At the ML-r2SCAN+rVV10 with HSE06 band edges level, Cu3VS4(110) (P-43m) deposited on ScAl3N4(010) (Cm) [wurtzite (11-20)] shows a valence band offset Ev(Cu3VS4) − Ev(ScAl3N4) of 1.0 eV.
According to an ML model of a dielectric-dependent hybrid+SOC, the interface of NaSbO3 with CaSnxGe1−xO3 (x = 0.5), coherently strained to (001)-oriented Ba0.5Pb0.5TiO3 (remark: this method failed a lab check) has a valence band offset Ev(NaSbO3) − Ev(CaSn0.5Ge0.5O3) of -0.2 eV.
At the ML-r²SCAN level, paired Rb-on-Cd and Cd-on-Rb antisites in rhombohedral Cd17Rb2 in R-3m (charge: 0) shows a total energy change on exchanging the positions of two nearby atoms of 1.3 eV.
At the ML-r2SCAN+rVV10 with HSE06 band edges level, Ag(001) on Na2O(110) (antifluorite structure) shows a ΦBn of 1.2 eV.
At the ML-r2SCAN+rVV10 with HSE06 band edges level, Ga(010)/GaTe monolayer (remark: this method failed a lab check) shows a ΦBn of 0.7 eV.
At the ML model of a dielectric-dependent hybrid+SOC level, the interface of β-Y2O3 with β-(AlxGa1−x)2O3 (x = 0.25), coherently strained to (001)-oriented β-Ga2O3 (remark: this method failed a lab check) shows a conduction band offset Ec(β-Al0.5Ga1.5O3) − Ec(β-Y2O3) of -1.4 eV.
At the ML model of a dielectric-dependent hybrid+SOC level, the interface of PbHfxTi1−xO3 (x = 0.5) with YScO3, coherently strained to (001)-oriented SrHf0.75Ti0.25O3 (remark: this method failed a lab check) shows a valence band offset Ev(PbHf0.5Ti0.5O3) − Ev(YScO3) of 0.9 eV.
According to ML-r2SCAN+rVV10, NiPTe in Pmn21 has a formation energy of -0.2 eV atom⁻¹.
At the ML-r²SCAN level, the (131) surface of Pd4AuAl in Cmmm shows a WF of 4.9 eV.
At the ML-r2SCAN+rVV10 level, trigonal FeCdAl2Te4Se in P-3m1 shows a bulk modulus of 31 GPa.
At the ML-r2SCAN+rVV10 level, triclinic W7PtO16 in P1 shows a formation energy of -2.0 eV atom⁻¹.
At the ML-r²SCAN level, tetragonal Mg3Ni2(103) surface in I4/mmm shows a WF of 3.8 eV.
According to ML-r²SCAN, a neutral titanium-site vacancy in orthorhombic Hg2Ti in Cmmm (Ti-rich) has a formation energy E_f of 0.9 eV.
According to ML-r²SCAN, orthorhombic Au5Al(010) surface in Cmmm has a N adsorption energy (r2SCAN) of 2.4 eV.
According to ML-HSE, Hf3GeBS3 in P-4m2 has an estimated VBM–CBM gap of 0.0 eV.
At the ML-r²SCAN level, monoclinic Al2InP3 in P21/c shows a formation energy of -0.6 eV atom⁻¹.